Estimated by a model fitted to DFT

Q: What does ML-r²SCAN+rVV10 give for a RuO2(110) [P42/mnm]/RuAl(110) [Pm-3m] stack?
A: The work of interfacial separation is 3.07 J/m2.

Q: What does ML-r²SCAN+rVV10 give for an YSi2(001) [I41/amd]/SrS(100) [Fm-3m] stack (remark: this method failed a lab check: work of separation)?
A: The work of interfacial separation is 0.57 J/m2.

Q: What does ML-r²SCAN+rVV10 give for a Li(111) [Im-3m]/Al(110) [Fm-3m] stack?
A: The work of interfacial separation is 1.65 J/m2.

Q: What does ML-r²SCAN+rVV10 give for a Co2MnGa(100) [Fm-3m]/RbAu(100) [Pm-3m] stack (remark: this method failed a lab check: work of separation)?
A: The work of interfacial separation is 1.69 J/m2.

Q: What does ML-r²SCAN+rVV10 give for a NdOCl(001) [P4/nmm]/SrHfO3(001) [Pnma] stack?
A: The work of interfacial separation is 0.82 J/m2.

Q: What does ML-r²SCAN+rVV10 give for a ScGe(001) [Cmcm]/MnPt(110) [P4/mmm] stack?
A: The work of interfacial separation is 2.96 J/m2.

Q: What does ML-r²SCAN+rVV10 give for P4/mmm FeNi(001) on I4/mcm Hf2Si(001)?
A: The work of interfacial separation is 3.56 J/m2.

Q: What does ML-r²SCAN+rVV10 give for a FeNi3(100) [Pm-3m]/Ag3Sn(001) [Pmmn] stack?
A: The work of interfacial separation is 2.91 J/m2.

Q: What does ML-r²SCAN+rVV10 give for an YbPd(111) [Pm-3m]/RbTmO2(10-11) [R-3m] stack (remark: this method failed a lab check: work of separation)?
A: The work of interfacial separation is 1.1 J/m2.

Task: estimate the ML-r²SCAN+rVV10 result for a Ca2Si(100) [Pnma]/LiNbO2(0001) [P63/mmc] stack.
Answer: work of interfacial separation 1.44 J/m2

Task: estimate the ML-r²SCAN+rVV10 result for P4/mmm FePt(101) on P63/mmc Nb2GaC(0001).
Answer: work of interfacial separation 4.99 J/m2

Q: What does ML-r²SCAN+rVV10 give for a CoPt(001) [P4/mmm]/ScPt3(100) [Pm-3m] stack?
A: The work of interfacial separation is 4.05 J/m2.